Output of a DFT surrogate for materials that may not exist.

Compound & Space group & System & Method & Remark & Result \\
\hline
LiHfNi$_{4}$ & F$\bar{4}$3m, no. 216 & (100) surface plane & ML-r2SCAN+rVV10 & - & surface energy 2.37 J/m² \\
Sr$_{4}$Hf$_{3}$TiO$_{12}$ & P$\bar{1}$, no. 2 & $\mathrm{K_{Sr}}$, in the growth limit that most favours this defect & ML-r2SCAN with HSE06 band edges & further charges may be stable & formation energy with Fermi level in mid gap 0.02 eV \\
Al$_{4}$HfO$_{8}$ & C2/m, no. 12 & (20$\bar{1}$) surface plane & ML-r2SCAN & - & ionization potential 8.32 eV \\
CaPtTeO$_{6}$ & P4$_{2}$nm, no. 102 & at a temperature of 300 K & ML-r2SCAN & - & isotopically pure lattice thermal conductivity 12.4 W/(m K) \\
Os$_{3}$Mg–a-HfO$_{2}$ interface, with 2 O/nm² at the interface & - & - & ML-r2SCAN & a learned potential made the glass & unrelaxed work of separation 3.28 J/m² \\
TiNi–H-terminated diamond(110) interface & - & - & ML-r2SCAN & - & interface energy 1.05 J/m² \\
amorphous Al$_{0.45}$Hf$_{0.33}$Si$_{0.22}$O$_{0.424}$N$_{0.901}$ & - & - & ML-r2SCAN & a learned potential made the glass & static dielectric constant 14.3 \\
interface of GaAs$_{1-x}$Sb$_{x}$ (x = 0.5) with InAs grown on InAs(001) & - & - & ML-HSE06 + SOC & this method failed a lab check & electron barrier from the first layer into the second -0.46 eV \\
Gd(CN2)F & I-4 & - & ML-r2SCAN & - & electronic permittivity by r2SCAN 3.91 \\
YbAl$_{2}$S$_{4}$ & Cccm, no. 66 & - & ML-r2SCAN & - & electronic permittivity by r2SCAN 5.20 \\
PtAl$_{2}$–BP(110) interface & - & - & ML-r2SCAN with HSE06 band edges & this method failed a lab check & electron barrier 1.48 eV \\
monolayer SnS$_{2}$ in contact with RhTe$_{2}$ & - & - & ML-r2SCAN+rVV10 & - & unrelaxed work of separation 0.26 J/m² \\